ML-r2SCAN+U predicts that the Fe<sub>2</sub>O<sub>9</sub>W<sub>3</sub> (10-11) surface (space group P6<sub>3</sub>/m, No. 176) (from the bulk band edges) has an IP of 5.42 eV. ML-r2SCAN+rVV10 predicts that the (310) surface of KCo2Cr3S8 (space group C2/m) has an IP of 4.99 eV. ML-r2SCAN with HSE06 band edges predicts that CoSb on Si(110) (remark: this method failed a lab check) has an electron injection barrier of 0.52 eV. ML-DFT (r2SCAN) predicts that amorphous Al<sub>2</sub>O<sub>3</sub>-SiO<sub>2</sub>-Sc<sub>2</sub>O<sub>3</sub> (molar ratio 36.6:50.7:12.7) (remark: a learned potential made the glass) has an estimated E<sub>g</sub> including tail states of 4.30 eV.